Learned estimates of DFT results (not simulated directly).

ML-BEEF-vdW, on RPBE's structures gives a (20$\bar{2}$1)-oriented surface of trigonal palladium bismuth telluride (Pd$_{2}$Bi$_{3}$Te) in P$\bar{3}$m1, trigonal a H adsorption energy (BEEF-vdW) of 0.4 eV.
ML-RPBE gives the (201) surface of Ti5YIr3 in Cm a CO adsorption energy using the revised PBE functional of Hammer, Hansen and Nørskov of -2.4 eV.
ML-RPBE gives a (112)-oriented surface of tetragonal calcium zinc sulfide (CaZnS$_{2}$) in P$\bar{4}$m2, tetragonal an E$_{ad}$ of H using RPBE of 1.4 eV.
ML-RPBE gives a (301)-oriented surface of tetragonal calcium niobium oxide (Ca$_{4}$NbO$_{4}$) in I4/mmm, tetragonal an E$_{ad}$ of C using RPBE of 2.1 eV.